Estimated by a model fitted to DFT

With ML-r²SCAN+rVV10, we obtain for Nb3Pt(100) (Pm-3n)/LaNi2(100) (Fd-3m) a work of separation of 4.04 J/m².
With ML-r²SCAN+rVV10, we obtain for Mo5Si3(110) (I4/mcm)/CaSO4(010) (Cmcm) (remark: this method failed a lab check: work of separation) a work of separation of 0.59 J/m².
With ML-r²SCAN+rVV10, we obtain for Co2MnSi(211) (Fm-3m)/Al(100) (Fm-3m) a work of separation of 3.47 J/m².
With ML-r²SCAN+rVV10, we obtain for Fm-3m CaO(100) on I4/mmm Ba2PbO4(001) a work of separation of 0.66 J/m².
With ML-r²SCAN+rVV10, we obtain for CuS2(110) (Pa-3)/Nb4AlC3(0001) (P63/mmc) a work of separation of 4.33 J/m².
With ML-r²SCAN+rVV10, we obtain for Ir3Si4(100) (Pnma)/LaRu2(100) (Fd-3m) a work of separation of 3.93 J/m².
With ML-r²SCAN+rVV10, we obtain for P6/mmm ScB2(10-11) on Cmcm TaB(010) a work of separation of 4.57 J/m².
Calculations on Bi2GeTe4(0001) (R-3m)/CaAgAs(10-10) (P-62m) with ML-r²SCAN+rVV10 yield a work of separation of 0.78 J/m².
With ML-r²SCAN+rVV10, we obtain for Dy(0001) (P63/mmc)/Hf2N2S(0001) (P-3m1) (remark: this method failed a lab check: work of separation) a work of separation of 3.09 J/m².
With ML-r²SCAN+rVV10, we obtain for FeSi(110) (P213)/CoF2(101) (P42/mnm) a work of separation of 0.99 J/m².
Calculations on Ir2Si(010) (Pnma)/MgS(100) (Fm-3m) with ML-r²SCAN+rVV10 (remark: this method failed a lab check: work of separation) yield a work of separation of 0.99 J/m².
Calculations on I4/mmm In(110) on I4/mcm Ta2Ni(110) with ML-r²SCAN+rVV10 yield a work of separation of 3.07 J/m².
Calculations on Pm-3m LaSn3(100) on P4/mcc TaTe4(100) with ML-r²SCAN+rVV10 yield a work of separation of 1.16 J/m².
With ML-r²SCAN+rVV10, we obtain for NiTe2(0001) (P-3m1)/Rb2TeCl6(110) (Fm-3m) (remark: this method failed a lab check: work of separation) a work of separation of 0.15 J/m².
With ML-r²SCAN+rVV10, we obtain for ScAl3(100) (Pm-3m)/ZrSiSe(001) (P4/nmm) a work of separation of 0.95 J/m².
With ML-r²SCAN+rVV10, we obtain for Nb(110)/MoN-terminated δ-MoN-structured MoN(11−20) (remark: this method has passed no lab check, and failed one on pairs that react) a work of separation of 4.54 J/m².
With ML-r²SCAN+rVV10, we obtain for Ag3Sn(100) (Pmmn)/InP(110) (F-43m) (remark: this method failed a lab check: work of separation) a work of separation of 1.02 J/m².
Calculations on Pm-3m PaIr3(100) on P63/mmc PtSn(10-11) with ML-r²SCAN+rVV10 yield a work of separation of 3.41 J/m².
With ML-r²SCAN+rVV10, we obtain for Cu(100) (Fm-3m)/InSb(100) (F-43m) (remark: this method failed a lab check: work of separation) a work of separation of 1.76 J/m².
With ML-r²SCAN+rVV10, we obtain for WC(10-11) (P-6m2)/Zr(0001) (P63/mmc) a work of separation of 4.68 J/m².
Calculations on Ni3Ge(111) (Pm-3m)/Cu2SnTe3(010) (Imm2) with ML-r²SCAN+rVV10 yield a work of separation of 1.56 J/m².
With ML-r²SCAN+rVV10, we obtain for Ti2N(111) (P42/mnm)/Pd7Se2(001) (P21/c) a work of separation of 3.78 J/m².
With ML-r²SCAN+rVV10, we obtain for Ir(111) (Fm-3m)/PtIn2(111) (Fm-3m) a work of separation of 2.79 J/m².
Calculations on Mo5Si3(100) (I4/mcm)/YZn(110) (Pm-3m) with ML-r²SCAN+rVV10 yield a work of separation of 3.21 J/m².
With ML-r²SCAN+rVV10, we obtain for Pr2O3(0001) (P-3m1)/PbI2(0001) (P63mc) [4H polytype] a work of separation of 0.29 J/m².
Calculations on PtCoO2(11-20) (R-3m)/ScAl3(100) (Pm-3m) with ML-r²SCAN+rVV10 yield a work of separation of 3.52 J/m².
Calculations on Rh(110) (Fm-3m)/Co2FeAl(110) (Fm-3m) with ML-r²SCAN+rVV10 yield a work of separation of 4.31 J/m².
Calculations on Pm(0001) (P63/mmc)/SrHg(111) (Pm-3m) with ML-r²SCAN+rVV10 yield a work of separation of 1.66 J/m².
Calculations on Rh(100) (Fm-3m)/MnPd(110) (P4/mmm) with ML-r²SCAN+rVV10 yield a work of separation of 4.21 J/m².
With ML-r²SCAN+rVV10, we obtain for Immm Rb2PtS2(001) on I4/mmm Ba4Sb2O(001) a work of separation of 0.53 J/m².
With ML-r²SCAN+rVV10, we obtain for MnTiO3(0001) (R-3)/SrCaGe(100) (Pnma) a work of separation of 1.84 J/m².
Calculations on Pd7Se4(110) (P21212)/ScPt(110) (Pm-3m) with ML-r²SCAN+rVV10 yield a work of separation of 2.62 J/m².